Rough figures, taken from calculations and perturbed at random

Compound & Symmetry & System & Theory & Remark & Result \\
\hline
monoclinic ZrO2 & P21/c & Sc on Zr's site next to Ti on Zr's site & approximate HSE & - & binding energy (positive if they attract) (Sc_Zr(0) + Ti_Zr(0) → Sc_Zr–Ti_Zr(0)) 0.01 eV \\
wurtzite AlN & - & Li-Mg pair (Li$_{Al}$–Mg$_{Al}$) & approximate HSE & - & transition level below conduction band (-2/-3) 2.64 eV \\
3C-SiC & F-43m & Al on Si's site next to a vacancy of Si & approximate HSE & Al_Si–v_Si can rearrange into a lower defect; v_Si can rearrange into a lower defect & binding energy (positive if they attract) (Fermi level at the conduction band's bottom) -0.25 eV \\
HfO2 & Pca21 & C on O's site next to La on Hf's site & approximate HSE & - & transition level above valence band (-1/-2) 3.93 eV \\
GeO$_2$ & P3$_1$21 & diffusion of the Cl$_{O}$-V$_{O}$ complex, α-quartz, 1+ charge state & approximate r²SCAN & - & migration barrier (along [0 0 1]) 3.85 eV \\
rhombohedral LaAlO$_3$ & - & Hf-vacancy pair (Hf$_{Al}$–V$_{La}$) & approximate HSE & the host may rearrange around Hf_Al–v_La(+2); a lower state of Hf_Al–v_La(+2) may be missing & binding energy (positive if they attract) (Fermi level at the valence band's top) 0.6 eV \\
cubic diamond (C) & - & As-O pair (As$_{C}$–O$_{C}$) & approximate HSE & As_C–O_C(0) has rearranged away from the named sites & transition level above valence band (+1/0) 1.49 eV \\
zinc-blende GaAs & - & S-Si pair (S$_{As}$–Si$_{As}$) & approximate HSE & - & binding energy (positive if they attract) (between neutral defects) 1.69 eV \\
BN & F-43m & C on N's site next to S on N's site & approximate HSE & - & binding energy (positive if they attract) (C_N(-1) + S_N(+1) → C_N–S_N(0)) 1.26 eV \\
wurtzite ZnO & P6$_3$mc & Ag-Mg pair (Ag$_{Zn}$–Mg$_{Zn}$) & approximate HSE & - & binding energy (positive if they attract) (between neutral defects) 0.07 eV \\
α-Al$_2$O$_3$ & - & Ge-vacancy pair (Ge$_{Al}$–V$_{Al}$) & approximate HSE & Ge_Al–v_Al(+2) can rearrange into a lower defect; the host may rearrange around Ge_Al–v_Al(+2); Ge_Al–v_Al can rearrange into a lower defect & transition level above valence band (+2/+1) 0.3 eV \\
hexagonal GaN & - & C-P pair (C$_{N}$–P$_{N}$) & approximate HSE & - & transition level above valence band (+1/0) 0.54 eV \\